Machine-learning estimates, not calculations

Crystal & Theory & Remark & Interfacial work of separation [J m⁻²] \\
\hline
PZT 50/50 (110) [I4mm] [perovskite (100)] covered by hafnium oxide (001) [P4_2/nmc] & ML-r²SCAN+rVV10 & - & 1.72 \\
copper(I) iodide (110) [F-43m] covered by barium hexafluorostannate (11-20) [R-3] & ML-r²SCAN+rVV10 & - & 0.19 \\
Gd3NbO7 (100) [Cmcm] covered by LaRu2 (110) [Fd-3m] & ML-r²SCAN+rVV10 & this method failed a lab check: work of separation & 2.33 \\
P-62m TaN(11-20) on P-3m1 Ag2F(10-10) & ML-r²SCAN+rVV10 & - & 1.23 \\